NiAl(110) on YVO4(110) (zircon structure) | ML-r2SCAN+rVV10 with HSE06 band edges | electron barrier: 0.31 eV
CdZr2BaSi2O10 (No. 146), (01-12) surface | ML-r2SCAN | surface energy: 1.12 J/m2